Estimates for ideal, clean interfaces

- Ba2BiSbO6(10-14) (R-3)/Zn2SnO4(010) (Imma) [spinel (110)] interface: ML-estimated r2SCAN+rVV10 work of separation (WoS) 1.64 J m⁻²
- Fm-3m TiN(100) on P-3m1 CaMg2N2(0001): ML-estimated r2SCAN+rVV10 (remark: this method failed a lab check: work of separation) work of separation (WoS) 1.35 J m⁻²
- Fd-3m LaRu2(110) on Fd-3m PrMg2(110): ML-estimated r2SCAN+rVV10 work of separation (WoS) 3.3 J m⁻²
- Re(0001) (P63/mmc)/Y3GaO6(110) (Cmc21) interface: ML-estimated r2SCAN+rVV10 (remark: this method failed a lab check: work of separation) work of separation (WoS) 1.17 J m⁻²